Neural-network predictions for possibly hypothetical materials

Formula & Space group & System & Functional & Median MFP of heat-carrying phonons [nm] \\
\hline
BaBe$_3$F$_8$ & No. 146 & at a temperature of 300 K & ML-r2SCAN meta-GGA & 4.1 \\
Zn$_2$SiGeP$_4$ & No. 143 & at a temperature of 300 K & ML-r2SCAN meta-GGA & 535 \\
Cu$_2$MgSnS$_4$ & No. 121 & at a temperature of 300 K & ML-r2SCAN meta-GGA & 133 \\
Sr2BeSb2 & Ibam & at 300 K & ML-r2SCAN+rVV10 & 24.4 \\
MgP$_2$O$_6$ & No. 122 & at a temperature of 300 K & ML-r2SCAN+U & 5.2 \\
BaSrAg$_2$P$_2$ & No. 164 & at a temperature of 300 K & ML-r2SCAN meta-GGA & 22.8 \\
Sr3LaZrCrO8 & Amm2 & at 300 K & ML-r2SCAN+U & 24.8 \\
Rb$_2$PdTe$_2$ & No. 71 & at a temperature of 300 K & ML-r2SCAN+rVV10 & 16.6 \\